amorphous Zr27Sb6Ti53Se14; ML-r2SCAN+rVV10 (remark: a learned potential made the glass); mass per unit volume 5.60 g cm⁻³
amorphous Zr₁₄.₉Hf₁₄.₂Ca₆.₄O₆₄.₅; ML-r2SCAN+rVV10 (remark: a learned potential made the glass); mass per unit volume 6.67 g cm⁻³
amorphous Ge₁₆.₆Sn₁₁.₂Zn₈.₃O₆₃.₉; ML-r2SCAN+rVV10 (remark: a learned potential made the glass); mass per unit volume 5.31 g cm⁻³
amorphous SbSeS (atomic ratio Sb:Se:S = 5:52:43); ML-r2SCAN+rVV10 (remark: a learned potential made the glass); mass per unit volume 3.42 g cm⁻³
amorphous Si53Mg34W13 oxide; ML-r2SCAN+rVV10 (remark: a learned potential made the glass); mass per unit volume 3.35 g cm⁻³
amorphous La₂₉.₄Ti₈.₈O₆₁.₈; ML-r2SCAN+rVV10 (remark: a learned potential made the glass); mass per unit volume 5.85 g cm⁻³
amorphous In₂₆.₆Hf₆Ba₄.₈Ga₂.₄O₆₀.₂; ML-r2SCAN+rVV10 (remark: a learned potential made the glass); mass per unit volume 6.93 g cm⁻³
amorphous Ba48Hf36La16 oxide; ML-r2SCAN+rVV10 (remark: a learned potential made the glass); mass per unit volume 6.62 g cm⁻³
amorphous GeAsSe (atomic ratio Ge:As:Se = 48:16:36); ML-r2SCAN+rVV10 (remark: a learned potential made the glass); mass per unit volume 4.84 g cm⁻³
amorphous GeSbSe (atomic ratio Ge:Sb:Se = 36:11:53); ML-r2SCAN+rVV10 (remark: a learned potential made the glass); mass per unit volume 4.83 g cm⁻³
amorphous Ga29Se55Te16; ML-r2SCAN+rVV10 (remark: a learned potential made the glass); mass per unit volume 4.83 g cm⁻³
amorphous Hf₂₃.₉Al₇.₆Zr₃.₁O₆₅.₄; ML-r2SCAN+rVV10 (remark: a learned potential made the glass); mass per unit volume 8.07 g cm⁻³
amorphous SbTeS (atomic ratio Sb:Te:S = 9:61:30); ML-r2SCAN+rVV10 (remark: a learned potential made the glass); mass per unit volume 5.00 g cm⁻³
amorphous Ga68Sn19In13 oxide; ML-r2SCAN+rVV10 (remark: a learned potential made the glass); mass per unit volume 5.83 g cm⁻³
amorphous FeCoP (atomic ratio Fe:Co:P = 87:6:7); ML-r2SCAN (remark: a learned potential made the glass); mass per unit volume 7.51 g cm⁻³
amorphous Sn82Mg13Ga5 oxide; ML-r2SCAN+rVV10 (remark: a learned potential made the glass); mass per unit volume 6.24 g cm⁻³
amorphous GeSiSbTe (atomic ratio Ge:Si:Sb:Te = 8:29:25:38); ML-r2SCAN+rVV10 (remark: a learned potential made the glass); mass per unit volume 4.94 g cm⁻³
amorphous Sb45Zn37Ga18 oxide; ML-r2SCAN+rVV10 (remark: a learned potential made the glass); mass per unit volume 5.87 g cm⁻³
amorphous FeTiB (atomic ratio Fe:Ti:B = 86:7:7); ML-r2SCAN (remark: a learned potential made the glass); mass per unit volume 7.31 g cm⁻³
amorphous Hf₂₅.₇Ta₅Mg₂.₇O₆₆.₆; ML-r2SCAN+rVV10 (remark: a learned potential made the glass); mass per unit volume 9.00 g cm⁻³
amorphous Si₁₂.₃Ge₁₁.₃Te₉.₇O₆₆.₇; ML-r2SCAN+rVV10 (remark: a learned potential made the glass); mass per unit volume 3.86 g cm⁻³
amorphous In₁₆.₅Ge₁₂.₄Al₈.₆O₆₂.₅; ML-r2SCAN+rVV10 (remark: a learned potential made the glass); mass per unit volume 5.32 g cm⁻³
amorphous CoBiB (atomic ratio Co:Bi:B = 48:33:19); ML-r2SCAN (remark: a learned potential made the glass); mass per unit volume 9.42 g cm⁻³
amorphous MgTaB (atomic ratio Mg:Ta:B = 63:14:23); ML-r2SCAN (remark: a learned potential made the glass); mass per unit volume 3.82 g cm⁻³
amorphous Te19W14Se67; ML-r2SCAN+rVV10 (remark: a learned potential made the glass); mass per unit volume 5.25 g cm⁻³
amorphous AsSbSe (atomic ratio As:Sb:Se = 15:17:68); ML-r2SCAN+rVV10 (remark: a learned potential made the glass); mass per unit volume 4.77 g cm⁻³
amorphous P₁₈.₃Al₇.₃Li₄.₈B₄.₂O₆₅.₄; ML-r2SCAN+rVV10 (remark: a learned potential made the glass); mass per unit volume 2.43 g cm⁻³
amorphous TaNiSi (atomic ratio Ta:Ni:Si = 77:13:10); ML-r2SCAN (remark: a learned potential made the glass); mass per unit volume 14.86 g cm⁻³
amorphous Y44Al29Hf27 oxide; ML-r2SCAN+rVV10 (remark: a learned potential made the glass); mass per unit volume 5.99 g cm⁻³
amorphous Zr₂₉.₅Al₃.₄Si₁O₆₆.₁; ML-r2SCAN+rVV10 (remark: a learned potential made the glass); mass per unit volume 5.25 g cm⁻³
amorphous Al24Te76; ML-r2SCAN+rVV10 (remark: a learned potential made the glass); mass per unit volume 5.07 g cm⁻³
amorphous SiTeSe (atomic ratio Si:Te:Se = 58:22:20); ML-r2SCAN+rVV10 (remark: a learned potential made the glass); mass per unit volume 3.56 g cm⁻³